A fitted model's guesses for real and hypothetical materials (not simulated directly):

Q: What does ML-r2SCAN+rVV10 give for Ba₂AgN (#160)?
A: The effective mass of electrons is 0.3 mₑ.

Task: estimate the ML model of the study of adsorption in HSE06+D4 (starting from r2SCAN's structures) result for a ZrTi₂Te₆(0001) slab (#162).
Answer: adsorption energy of hydrogen from HSE06 with the D4 dispersion correction 0.7 eV

Q: What does ML-r²SCAN give for BaBe₃O₄ (#190)?
A: The formation energy is -3.0 eV per atom.

Task: estimate the ML-r2SCAN+rVV10 result for glassy 42.9Nb₂O₅·57.1WO₃ (remark: a learned potential made the glass).
Answer: Young's modulus 45 GPa